Calculated results with some random noise added

Formula, Case, Theory, Remark, Result
zircon-type ZrSiO₄, "titanium diffusing interstitially, 2+ charge state, unpaired electrons: 2", approximate DFT-r2SCAN, -, migration barrier (along [0 0 1]) 0.6 eV
θ-Al₂O₃, "vacancy-assisted diffusion of substitutional fluorine on oxygen sites, 3+ charge state", approximate DFT-HSE06, "The guest and the vacancy have formal charges of one sign, so they may repel, and be kept together only by the definition", migration barrier (along [0 1 0]) 2.17 eV